Read every value below as a machine-learned estimate of what the stated method would give, not as a calculation or measurement. Some random noise has been added.

For the neutral binding energy (referenced to the two isolated neutral defects, positive if pairing is favoured) for an interstitial Nb atom directly beside the Ag interstitial in TiO2 (I41/amd), the estimated HSE06 value is 0.26 eV.
The short answer is that the estimated r2SCAN work of separation after relaxation for NiAl(110) on Ta-ended Ta2B(001) (CuAl2 structure) with a sheet density of 1.3e15 O atoms per cm² trapped beneath the film (remark: not checked against measurements) is about 0.7 J/m2.
Applied to the Zr interstitial at the junction of YGe and Si(110) (remark: an idealized interface), estimated r2SCAN gives the segregation energy (dopant energy at the best interface site minus that inside the semiconductor) as about -2.1 eV.
The short answer is that the estimated r2SCAN+rVV10 relaxed adhesion energy (work per area to split the interface, minimized over which surface keeps the impurity) for an interface holding B at an areal density of 4.4 nm^-2 between Sr(001) and YSi(010) (CrB structure) (remark: this method has passed no lab check, and failed one on pairs that react) is 1.48 J/m².
Property: relaxed film-substrate work of separation; system: Hf(0001) on polar orthorhombic hafnia-type ZrO2(210) with an amount of P equivalent to 1.33 ML where the two meet (remark: not checked against measurements); estimated r2SCAN value: 0.1 J/m2.
Estimated HSE06 predicts the binding energy (energy released when two neutral defects form a neutral pair) for Au on the Be sublattice immediately neighbouring N at a site normally held by O in BeO (P63mc) to be 2.7 eV.
Estimated best-site segregation energy (interface minus semiconductor interior) for Ga on a host lattice site at the interface between Pt3Pb (relaxed from COD 1523554) and Si(001) (remark: an idealized interface) (estimated r2SCAN): -0.6 eV.
With estimated HSE06, the neutral-pair binding energy (positive when the pair is more stable than its separate neutral parts) for substitutional Bi on the Y site next to Ca occupying one Y site in Y2O3 (Ia-3) is about 3.8 eV.
The estimated HSE06 data give the interstitial-to-cluster binding energy for an interstitial Pt atom attached to a complex of one vacancy and two C on adjoining lattice sites in silicon (remark: all defects neutral) as about 4.25 eV.
Our estimated HSE06 estimate of the binding energy (neutral pair relative to its separate neutral parts, positive if bound) for an extra F atom between lattice sites and Pt on the Si sublattice in adjacent positions in the hafnon, HfSiO4 lattice is 2.5 eV.
